Sr3As2Se3S3 (R3c) by ML-r2SCAN => polaron binding energy for electrons 48 meV
ZrInCuSe3 (P21) by ML-r2SCAN => polaron binding energy for electrons 27 meV